Rough figures, taken from calculations and perturbed at random.

With exchange and correlation described by approximate r2SCAN+rVV10 with HSE06 band edges, the hole barrier from the lower sheet into the upper for a PtTeS/WSe2 van der Waals heterostructure (remark: unreliable, as it has next to no gap; this method failed a lab check: barrier for holes) is about 1.2 eV.
Approximate r2SCAN+rVV10 with HSE06 band edges hole barrier from the lower sheet into the upper for a WTeS/WS2 van der Waals heterostructure (remark: this method failed a lab check: barrier for holes): 0.24 eV.
Our approximate r2SCAN+rVV10 with HSE06 band edges estimate of the hole barrier from the lower sheet into the upper for a BN/SnO van der Waals heterostructure (remark: this method failed a lab check: barrier for holes) is about 0.32 eV.
The table lists the approximate r2SCAN+rVV10 with HSE06 band edges hole barrier from the lower sheet into the upper for a MoTeSe/MoSe2 van der Waals heterostructure (remark: this method failed a lab check: barrier for holes) as about -0.30 eV.
Checked the approximate r2SCAN+rVV10 with HSE06 band edges hole barrier from the lower sheet into the upper for WTeSe on Mo0.5W0.5Se2 (remark: this method failed a lab check: barrier for holes) and got -0.32 eV.
As for a WSi2N4/SnSb2Te4 van der Waals heterostructure (remark: this method failed a lab check: barrier for holes), the hole barrier from the lower sheet into the upper with approximate r2SCAN+rVV10 with HSE06 band edges comes out at 0.5 eV.
For a BiOCl/MoxW1−xSe2 (x = 0.75) van der Waals heterostructure (remark: this method failed a lab check: barrier for holes), the approximate r2SCAN+rVV10 with HSE06 band edges hole barrier from the lower sheet into the upper is about 2.94 eV.
For a HfS2/ZrS2 van der Waals heterostructure (remark: this method failed a lab check: barrier for holes), the hole barrier from the lower sheet into the upper at the approximate r2SCAN+rVV10 with HSE06 band edges level of theory is about 0.1 eV.
[approximate r2SCAN+rVV10 with HSE06 band edges] The hole barrier from the lower sheet into the upper for a GaS/ZrNBr van der Waals heterostructure (remark: this method failed a lab check: barrier for holes) is -0.10 eV.
If you need the hole barrier from the lower sheet into the upper for a BiOCl/PtSeTe van der Waals heterostructure (remark: this method failed a lab check: barrier for holes), approximate r2SCAN+rVV10 with HSE06 band edges gives about 3.47 eV.
Note on a WTe2/WSeS van der Waals heterostructure (remark: this method failed a lab check: barrier for holes): hole barrier from the lower sheet into the upper with approximate r2SCAN+rVV10 with HSE06 band edges is about -1.16 eV.
For reference, the approximate r2SCAN+rVV10 with HSE06 band edges hole barrier from the lower sheet into the upper for MoTe2 on GeSe (remark: this method failed a lab check: barrier for holes) is about 0.4 eV.
The hole barrier from the lower sheet into the upper for LaOBr on WTeS (remark: this method failed a lab check: barrier for holes), according to approximate r2SCAN+rVV10 with HSE06 band edges, is 2.09 eV.
With the approximate r2SCAN+rVV10 with HSE06 band edges functional, the hole barrier from the lower sheet into the upper for a GaS/SbI3 van der Waals heterostructure (remark: this method failed a lab check: barrier for holes) works out to about -0.09 eV.
With exchange and correlation described by approximate r2SCAN+rVV10 with HSE06 band edges, the hole barrier from the lower sheet into the upper for BiBrTe on HfSe2 (remark: this method failed a lab check: barrier for holes) is about -0.21 eV.
In the case of a ZrSSe/MoxW1−xSe2 (x = 0.25) van der Waals heterostructure (remark: this method failed a lab check: barrier for holes), the hole barrier from the lower sheet into the upper from approximate r2SCAN+rVV10 with HSE06 band edges is 0.62 eV.
The table lists the approximate r2SCAN+rVV10 with HSE06 band edges hole barrier from the lower sheet into the upper for a HfS3/SnS2 van der Waals heterostructure (remark: this method failed a lab check: barrier for holes) as -0.38 eV.
For a phosphorene/MoSeS van der Waals heterostructure (remark: this method failed a lab check: barrier for holes), the hole barrier from the lower sheet into the upper expected from approximate r2SCAN+rVV10 with HSE06 band edges is -1.0 eV.
